Surrogate-model predictions

{"formula": "Cr2AlC(0001) (P6_3/mmc)/TaTe2(20-1) (C2/m)", "xc": "ML-r²SCAN+rVV10", "work of separation per unit area [J m⁻²]": 1.91}
{"formula": "Pm-3m TiRu(111) on Pm-3m MgPd(110)", "xc": "ML-r²SCAN+rVV10", "work of separation per unit area [J m⁻²]": 3}
{"formula": "Ti3InN(111) (Pm-3m)/Ni(100) (Fm-3m)", "xc": "ML-r²SCAN+rVV10", "work of separation per unit area [J m⁻²]": 4.76}
{"formula": "LuS(100) (Fm-3m)/HfMo2(111) (Fd-3m)", "xc": "ML-r²SCAN+rVV10", "work of separation per unit area [J m⁻²]": 2.6}
{"formula": "Ti(0001) deposited on Pd-terminated PdCoO2(0001) (delafossite type)", "xc": "ML-r²SCAN+rVV10", "remark": "this method has passed no lab check, and failed one on pairs that react", "interface separation energy [J m⁻²]": 6.63}
{"formula": "Sc(0001) deposited on Nb2C(0001) (anti-CdI2 type)", "xc": "ML-r²SCAN+rVV10", "remark": "this method has passed no lab check, and failed one on pairs that react", "interface separation energy [J m⁻²]": 3.93}
{"formula": "La2O2Se(01-11) (P-3m1)/ZnSe(110) (F-43m)", "xc": "ML-r²SCAN+rVV10", "work of separation per unit area [J m⁻²]": 0.55}
{"formula": "Pnma PdSi(101) on Pm-3m AuZn(110)", "xc": "ML-r²SCAN+rVV10", "work of separation per unit area [J m⁻²]": 2.27}
{"formula": "Pnma Ir2Si(010) on Pnma Pd3B(001)", "xc": "ML-r²SCAN+rVV10", "work of separation per unit area [J m⁻²]": 3.8}
{"formula": "TiW(111) (Fd-3m) [bcc (111)]/ZrSe3(001) (P2_1/m)", "xc": "ML-r²SCAN+rVV10", "remark": "this method failed a lab check: work of separation", "work of separation per unit area [J m⁻²]": 3.3}
{"formula": "ZrSiS(001) (P4/nmm)/Ra(110) (Im-3m)", "xc": "ML-r²SCAN+rVV10", "work of separation per unit area [J m⁻²]": 1.13}
{"formula": "Y3TaO7(110) (C222_1)/AgScSe2(0001) (P-3m1)", "xc": "ML-r²SCAN+rVV10", "work of separation per unit area [J m⁻²]": 1}
{"formula": "BaMoO3(110) (Pm-3m)/CoPt(100) (P4/mmm)", "xc": "ML-r²SCAN+rVV10", "work of separation per unit area [J m⁻²]": 1.74}
{"formula": "Im-3m Nb(110) on P21/c Ca3WO6(10-1)", "xc": "ML-r²SCAN+rVV10", "remark": "this method failed a lab check: work of separation", "work of separation per unit area [J m⁻²]": 2.28}
{"formula": "VIr3(110) (Pm-3m)/Ru(10-11) (P6_3/mmc)", "xc": "ML-r²SCAN+rVV10", "work of separation per unit area [J m⁻²]": 5.62}
{"formula": "AcH2(110) (Fm-3m)/Nb3Au(110) (Pm-3n)", "xc": "ML-r²SCAN+rVV10", "work of separation per unit area [J m⁻²]": 2.13}
{"formula": "HfB12(110) (Fm-3m)/Sc2S3(001) (Fddd)", "xc": "ML-r²SCAN+rVV10", "remark": "this method failed a lab check: work of separation", "work of separation per unit area [J m⁻²]": 1.77}
{"formula": "Mo2N(001) (I4_1/amd)/CoSi(110) (P2_13)", "xc": "ML-r²SCAN+rVV10", "work of separation per unit area [J m⁻²]": 3.34}
{"formula": "TiRe(100) (Pm-3m)/Ti8C5(0001) (R-3m)", "xc": "ML-r²SCAN+rVV10", "work of separation per unit area [J m⁻²]": 5.75}
{"formula": "Ru(0001) deposited on Sn-terminated SrSnO3(010) (orthorhombic perovskite type)", "xc": "ML-r²SCAN+rVV10", "remark": "this method failed a lab check: a work of adhesion's change between two substrates", "interface separation energy [J m⁻²]": 2.29}
{"formula": "Ag2O3(010) (Fdd2)/HfO2(001) (P4_2/nmc)", "xc": "ML-r²SCAN+rVV10", "work of separation per unit area [J m⁻²]": 1.71}
{"formula": "TaC(100) (Fm-3m)/Bi2TeO5(100) (Aem2)", "xc": "ML-r²SCAN+rVV10", "remark": "this method failed a lab check: work of separation", "work of separation per unit area [J m⁻²]": 1.09}
{"formula": "LaRh2(100) (Fd-3m)/Sr2Ta2O7(010) (Cmcm)", "xc": "ML-r²SCAN+rVV10", "remark": "this method failed a lab check: work of separation", "work of separation per unit area [J m⁻²]": 1.11}
{"formula": "Mo2N(001) (I4_1/amd)/Ag2BaGeS4(001) (I-42m)", "xc": "ML-r²SCAN+rVV10", "remark": "this method failed a lab check: work of separation", "work of separation per unit area [J m⁻²]": 1.31}
{"formula": "PrMg(100) (Pm-3m)/LaMg(100) (Pm-3m)", "xc": "ML-r²SCAN+rVV10", "work of separation per unit area [J m⁻²]": 1.83}
{"formula": "Mg(0001) (P6_3/mmc)/NiPS3(001) (C2/m)", "xc": "ML-r²SCAN+rVV10", "remark": "this method failed a lab check: work of separation", "work of separation per unit area [J m⁻²]": 0.44}
{"formula": "LaPt2(110) (Fd-3m)/TiSb2(101) (I4/mcm)", "xc": "ML-r²SCAN+rVV10", "work of separation per unit area [J m⁻²]": 2.35}
{"formula": "PdF4(110) (Fdd2)/Al5C3N(0001) (P6_3/mmc)", "xc": "ML-r²SCAN+rVV10", "work of separation per unit area [J m⁻²]": 1.96}
{"formula": "Pd(110) (Fm-3m)/NbPd3(001) (I4/mmm)", "xc": "ML-r²SCAN+rVV10", "work of separation per unit area [J m⁻²]": 4.75}
{"formula": "TaNi2(112) (I4/mmm)/Bi2Te2Se(0001) (R-3m)", "xc": "ML-r²SCAN+rVV10", "remark": "this method failed a lab check: work of separation", "work of separation per unit area [J m⁻²]": 1.67}
{"formula": "P41212 TeO2(101) on I4/mmm Ca4Sb2O(001)", "xc": "ML-r²SCAN+rVV10", "work of separation per unit area [J m⁻²]": 1.07}
{"formula": "Tc(10-11) (P6_3/mmc)/RuAl(111) (Pm-3m)", "xc": "ML-r²SCAN+rVV10", "work of separation per unit area [J m⁻²]": 5.24}